crystal	symmetry	case	method	remark	ionization potential [eV]
SnMgAg2S4	Pmn2_1	(110)-oriented surface, from the bulk band edges	ML-HSE	-	6.24
strontium metaphosphate (SrP2O6)	C2/c	(11-1)-oriented surface, from the bulk band edges	ML-HSE	-	9.26
TcLiO2F4	P-42_1m	(110)-oriented surface, from the bulk band edges	ML-r²SCAN	-	9.31
ThAg2Na2Se4	C2/m	(100)-oriented surface, from the bulk band edges	ML-r²SCAN+rVV10	-	4.31
MnPuSF4	Fdd2	(010)-oriented surface, from the bulk band edges	ML-r²SCAN+U	-	5.94
Na5Sb3O10	P-1	(010) surface, from the bulk band edges	ML-r²SCAN+rVV10	-	5.49
Co5TeO7	P2_1	(100)-oriented surface, from the bulk band edges	ML-r²SCAN	-	5.07
Ca5Ga2P6	Pbam	(011) surface, from the bulk band edges	ML-HSE	-	3.62
WI2O6	C2/c	(001)-oriented surface, from the bulk band edges	ML-r²SCAN+rVV10	-	6.51
silicon(IV) selenide (SiSe2)	Ibam	(100)-oriented surface, from the bulk band edges	ML-r²SCAN+rVV10	-	5.89
Co3NF3	P2_1/m	(100)-oriented surface, from the bulk band edges	ML-r²SCAN	-	4.93
K5Cl4F	I4/mmm	(101)-oriented surface, from the bulk band edges	ML-r²SCAN+rVV10	-	6.25
Ga4MgP4S	P-43n	(110)-oriented surface, from the bulk band edges	ML-HSE	-	5.88
Ta4Sr5O15	P-3c1	(0001)-oriented surface, from the bulk band edges	ML-r²SCAN	-	5.52
Al6ZnBa2O12	P-1	(01-1)-oriented surface, from the bulk band edges	ML-r²SCAN	-	6.70
indium orthoniobate (InNbO4)	Cmcm	(010)-oriented surface, from the bulk band edges	ML-HSE	-	9.74
Pb2LiNaCl6	R3	(01-12)-oriented surface, from the bulk band edges	ML-r²SCAN+rVV10	-	7.02
GaNdSrO4	Cmcm	(041)-oriented surface, from the bulk band edges	ML-HSE	4f levels left out	5.52
Y2CuO4	I4_1/amd	(112)-oriented surface, from the bulk band edges	ML-HSE	-	6.38
AlYCO	P6_3mc	(11-20)-oriented surface, from the bulk band edges	ML-HSE	-	4.03
TiMnO4	I4_1md	(101)-oriented surface, from the bulk band edges	ML-r²SCAN+U	-	7.25
Mg3BeTe4	Pmn21	(120) surface, from the bulk band edges	ML-r²SCAN+rVV10	-	5.91
cadmium diphosphide (CdP2)	P-1	(001)-oriented surface, from the bulk band edges	ML-r²SCAN	-	4.55
TiCdCs2O4	Pca2_1	(110)-oriented surface, from the bulk band edges	ML-HSE	-	5.14
BaCaSc2Cu2Te6	P21/m	(201) surface, from the bulk band edges	ML-HSE	-	4.61
Ba2CaH6As4O16	P2_1/c	(10-1)-oriented surface, from the bulk band edges	ML-HSE	-	8.22
Ga2SiS	I-42d	(101)-oriented surface, from the bulk band edges	ML-HSE	-	5.29
Gd3GaO6	R-3	(10-11) surface, from the bulk band edges	ML-HSE	-	6.24
Bi8RbK3Se14	P2_1/m	(100)-oriented surface, from the bulk band edges	ML-HSE	-	5.05
CuSi2P3	Cc	(010) surface, from the bulk band edges	ML-r²SCAN	-	4.94
Cd4HgSe5	P3m1	(10-11)-oriented surface, from the bulk band edges	ML-HSE	-	6.05
PdBi2O4	P4/ncc	(110)-oriented surface, from the bulk band edges	ML-HSE	-	4.06